{"formula": "Ti8NiRhS16", "sg": "No. 166", "xc": "ML-r2SCAN", "estimated bandgap energy [eV]": 0.0}
{"formula": "Cu4SmO(BO3)3", "sg": "No. 8", "xc": "ML-r2SCAN", "remark": "4f levels left out", "estimated bandgap energy [eV]": 1.3}
{"formula": "ScNb3Pd4", "sg": "Pm-3m", "xc": "ML-r2SCAN", "estimated bandgap energy [eV]": 0.0}
{"formula": "TiRuAg4", "sg": "No. 156", "xc": "ML-r2SCAN", "estimated bandgap energy [eV]": 0.0}